Surrogate-model predictions

Calculations on Pnnm Ti2Se(100) on Fm-3m Al(110) with ML-r²SCAN+rVV10 yield a separation work of 2.58 J/m². With ML-r²SCAN+rVV10, we obtain for Pd4Se(001) on a Nb3Au(100) substrate a separation work of 4.95 J/m². Calculations on P6/mmm YB2(11-20) on Fm-3m SnTe(111) with ML-r²SCAN+rVV10 (remark: this method failed a lab check: work of separation) yield a separation work of 1.56 J/m². With ML-r²SCAN+rVV10, we obtain for V2AlC(0001) on a CuInTe2(110) substrate (remark: this method failed a lab check: work of separation) a separation work of 2.53 J/m². With ML-r²SCAN+rVV10, we obtain for Pm-3m RuAl(110) on R-3m CaCN2(01-12) (remark: this method failed a lab check: work of separation) a separation work of 0.92 J/m². Calculations on WN(10-10) on a K2S3(010) substrate with ML-r²SCAN+rVV10 (remark: this method failed a lab check: work of separation) yield a separation work of 0.62 J/m². Calculations on V(110) on a LuS(100) substrate with ML-r²SCAN+rVV10 yield a separation work of 2.42 J/m². With ML-r²SCAN+rVV10, we obtain for the PbF2(111)–Y(0001) interface (remark: this method failed a lab check: a work of adhesion's change between two substrates) an ideal work of separation (W_sep) of 2.69 J/m². Calculations on the OsO2(110)–La(111) interface with ML-r²SCAN+rVV10 (remark: this method has passed no lab check, and failed one on pairs that react) yield an ideal work of separation (W_sep) of 4.44 J/m². With ML-r²SCAN+rVV10, we obtain for I4/mmm TiAl3(001) on Pm-3m NdCd(111) a separation work of 2.4 J/m². With ML-r²SCAN+rVV10, we obtain for GaP(110) on an AlGaAs2(100) [zincblende (110)] substrate a separation work of 2.06 J/m². Calculations on SmRh(100) on a ZnTe(100) substrate with ML-r²SCAN+rVV10 (remark: this method failed a lab check: work of separation) yield a separation work of 2.04 J/m². With ML-r²SCAN+rVV10, we obtain for VB2(10-12) on an YCo5(0001) substrate a separation work of 4.49 J/m². With ML-r²SCAN+rVV10, we obtain for CaO2(001) on a K2PtS2(001) substrate a separation work of 0.45 J/m². Calculations on TbTe(100) on a XeF3(11-1) substrate with ML-r²SCAN+rVV10 (remark: this method failed a lab check: work of separation) yield a separation work of 4.99 J/m². With ML-r²SCAN+rVV10, we obtain for Ta2Ni(101) on a hexagonal GaN(10-10) substrate (remark: this method failed a lab check: work of separation) a separation work of 3.13 J/m². Calculations on hexagonal Co(0001) on a KLaO2(0001) substrate with ML-r²SCAN+rVV10 (remark: this method failed a lab check: work of separation) yield a separation work of 0.6 J/m². Calculations on CaIn2P2(0001) on a Sr2PdO3(001) substrate with ML-r²SCAN+rVV10 yield a separation work of 0.91 J/m². Calculations on BAs(111)B on a ScPO4(100) substrate with ML-r²SCAN+rVV10 yield a separation work of 1.1 J/m². Calculations on Nb3Se4(10-10) on a ScAlN2(110) [wurtzite (10-10)] substrate with ML-r²SCAN+rVV10 (remark: this method failed a lab check: work of separation) yield a separation work of 1.81 J/m². Calculations on P42/mnm FeGa3(101) on R-3m Bi2Se3(0001) with ML-r²SCAN+rVV10 yield a separation work of 0.86 J/m². With ML-r²SCAN+rVV10, we obtain for V3B2(201) on a Zr3Al3C5(0001) substrate a separation work of 3.04 J/m². With ML-r²SCAN+rVV10, we obtain for P-62m TaN(10-10) on Pm-3m HoMg(110) a separation work of 3.78 J/m². Calculations on the Ru-terminated RuSi(111)–In(101) interface with ML-r²SCAN+rVV10 (remark: this method has passed no lab check, and failed one on pairs that react) yield an ideal work of separation (W_sep) of 2.53 J/m².